- NaNbO3/BaSnO3 on BaSn0.5Ti0.5O3(001): an ML model of a dielectric-dependent hybrid+SOC (remark: this method failed a lab check) band offset VBM(NaNbO3) − VBM(BaSnO3) 0.7 eV
- PbHf0.25Ti0.75O3/SrZr0.25Ti0.75O3, strained to SrHf0.5Sn0.5O3 (001): an ML model of a dielectric-dependent hybrid+SOC (remark: this method failed a lab check) band offset VBM(PbHf0.25Ti0.75O3) − VBM(SrZr0.25Ti0.75O3) 0.8 eV
- β-Al0.25Ga1.75O3/β-Y2O3, strained to β-Ga2O3 (001): an ML model of a dielectric-dependent hybrid+SOC (remark: this method failed a lab check) band offset VBM(β-Al0.25Ga1.75O3) − VBM(β-Y2O3) 0.1 eV
- β-Al0.25In0.25Ga1.5O3/β-Al1.5In0.5O3, strained to β-In0.25Ga1.75O3 (−201): an ML model of a dielectric-dependent hybrid+SOC (remark: this method failed a lab check) band offset VBM(β-Al0.25In0.25Ga1.5O3) − VBM(β-Al1.5In0.5O3) 0.2 eV